All values below are estimates from a machine-learned model of what the named method would give, not calculations or measurements. Some random noise has been added.

In the surrogate HSE06 hybrid DFT description of Ag on Ge's site next to Sn on Ge's site in diamond-cubic Ge (Fd-3m), the complex binding energy (neutral defects, energy cost of separating the pair) is 0.21 eV.
What does surrogate HSE06 hybrid DFT give for the interstitial detachment energy (cost of moving the added interstitial far from the cluster, all species neutral) of N at an interstitial site added to a complex of one vacancy and one S on adjoining lattice sites in diamond cubic Si (Fd-3m)? 4.71 eV.
Surrogate HSE06 hybrid DFT trapping energy (energy released when the neutral cluster binds one more neutral interstitial) for one Pt atom in an interstitial position held at a single As4V defect in germanium: about 2.7 eV.
If surrogate HSE06 hybrid DFT is used for the C interstitial adjacent to a Be substitutional on Ge in zinc-blende SiGe (#216, chemically ordered alloy), the resulting binding energy (positive if they attract) (between neutral defects) is 2.6 eV.
In the surrogate HSE06 hybrid DFT description of a vacancy decorated with one P and one Al on adjacent substitutional sites in diamond cubic Si (Fd-3m) (remark: all defects neutral), the total vacancy-dopant binding energy is 3.5 eV.
Q: What is the surrogate HSE06 hybrid DFT capture energy (drop in energy on adding one neutral interstitial to the neutral cluster) for the Hf_i defect held at the vacancy-centred Sb2V cluster in diamond cubic Si (Fd-3m)? A: 2.63 eV.
For the complex formed by a Mn substitutional and a C substitutional in germanium (Ge), surrogate HSE06 hybrid DFT gives the binding energy E_b (neutral pair from neutral constituents, energy cost of separating the pair) as 0.7 eV.
The table lists the surrogate HSE06 hybrid DFT pair binding energy for neutral defects (energy cost of separating the pair) for a substitutional Ga impurity next to a substitutional Sr impurity in Si as about 1.0 eV.
In the surrogate HSE06 hybrid DFT description of Ba on Si's site next to Ta on Si's site in diamond cubic Si (Fd-3m), the association energy for neutral pair from neutral constituents (positive if bound) is about 3.65 eV.
Surrogate HSE06 hybrid DFT predicts the binding energy (positive if they attract) (between neutral defects) for the zirconium-aluminum pair (Zr(i)–Al(Si)) in diamond cubic silicon to be 2.09 eV.
With exchange and correlation described by surrogate HSE06 hybrid DFT, the overall cluster binding energy (all species neutral, positive when more stable than the fully separated parts) for a vacancy with two Bi and two Sb on neighbouring lattice sites in elemental silicon is 6.4 eV.
For a system consisting of Si-site F neighboring Si-site Ga in zincblende Si₀.₅Ge₀.₅ (alloy with ordered site occupancy), the surrogate HSE06 hybrid DFT binding energy (positive if they attract) (between neutral defects) is 0.8 eV.
In the surrogate HSE06 hybrid DFT description of substitutional lithium next to a gold interstitial in diamond-cubic Ge (Fd-3m), the binding energy E_b (neutral pair from neutral constituents, positive means attraction) is about 3.1 eV.
